Estimates, from a fitted model

# ML-estimated band gap [eV]
Ba$_{3}$Ho$_{2}$Sb$_{4}$S$_{16}$ = 2.10
barium scandium aluminum telluride (Ba$_{2}$ScAlTe$_{5}$) = 1.33
Ba3NdS6Sc = 2.50
CdAlBr4 = 4.10
Cu0.14Zn0.86O = 2.85
strontium aluminum iron oxide (SrAl$_{0.8}$Fe$_{3.2}$O$_{7}$) = 2.37
Pnma BiSCl$_{0.12}$I$_{0.88}$ = 1.57
iron chromium manganese oxide (FeCrMnO$_{4}$) = 1.77
Rb$_{4}$GeI$_{4}$S$_{8.4}$Se$_{3.6}$ = 2.07
vanadium mercury nitride (VHgN$_{2}$) = 1.19
BaLaAg$_{0.95}$Cu$_{0.05}$Se$_{3}$ = 2.20
MoI$_{2}$O$_{8}$ = 3.17
O$_{9}$Pt$_{2}$Sr$_{5}$ = 1.92
potassium tantalum mercury sulfide (KTaHgS$_{4}$) = 2.37
Pm-3m Br3CsGe0.1Sn0.9 = 1.84
R3m CuCSNCl$_{0.034}$Br$_{0.006}$ = 3.87